README: all listed values are machine-learned estimates of what the stated method would give and should not be cited as calculations or measurements. Some random noise has been added.

Entry for one Pt atom in an interstitial position at the interface between In and Si(110) (remark: an idealized interface): ML-estimated r2SCAN interface segregation energy = -2.25 eV.
For a complex of the O_i defect and a single Zn interstitial at nearest-neighbour separation in In0.5Ga0.5As, with In and Ga in alternate (001) planes (the real alloy is mostly random), the complex binding energy (sum of the two neutral formation energies minus that of the neutral pair) at the ML-estimated HSE06 level of theory is about 1.0 eV.
For the interface between Ag(111) and W5Si3-type Mo5Si3(101) containing B at 9.6 atoms per nm² (remark: not checked against measurements), we find the ML-estimated r2SCAN film-substrate work of separation (including relaxation, with the impurity remaining on the surface where it is more stable) to be 1.57 J/m2.
The relaxed separation work (lower of the values for leaving the impurity on the film or on the substrate) that ML-estimated r2SCAN assigns to the interface between RuAl(110) and WC-ended ζ-Fe2N-type W2C(110) containing an amount of Ti equivalent to 3/4 ML (remark: not checked against measurements) is 4.1 J/m2.
For a system consisting of the nearest-neighbour configuration of the Cr_Ga substitutional defect and Br substituting for As in GaAs, the ML-estimated HSE06 defect-pair binding energy (all species neutral, positive for attraction) is 0.5 eV.
What does ML-estimated r2SCAN give for the interfacial segregation energy (energy at the preferred interface site, taking the semiconductor interior as zero) of interstitial Fe at the Li/SiGe(110) interface (remark: an idealized interface)? about -0.9 eV.
For the Pt_i defect and one La atom in place of a host Sc atom side by side in bixbyite Sc2O3, the binding energy (separated minus paired, all defects neutral) expected from ML-estimated HSE06 is about 1.0 eV.
Checked the ML-estimated HSE06 defect-pair binding energy (all species neutral, positive for attraction) for substitutional Br on the S site in the first coordination shell of an extra Cl atom between lattice sites in WS2 (P63/mmc) and got 1.0 eV.
